Machine-learning estimates, not calculations

surrogate HSE06 run on molybdenite (molybdenum(IV) sulfide) (P6_3/mmc), complex formed by interstitial fluorine and interstitial vanadium finished: association energy (Fermi energy at the valence band edge, energy released on pairing) = 0.94 eV
ML-predicted HSE06 run on 2H-WSe2 (P63/mmc), nearest-neighbor pair of a C_i interstitial and P on the Se site finished: binding energy of the complex formed via P_Se(-1) + C_i(+1) → P_Se–C_i(0) = 1.15 eV